Machine-learning estimates, not calculations

Task: estimate the ML-HSE06 result for Y on the Ge site next to a vanadium interstitial in α-quartz germania.
Answer: E_b (neutral pair from neutral constituents, isolated defects minus complex) 4.34 eV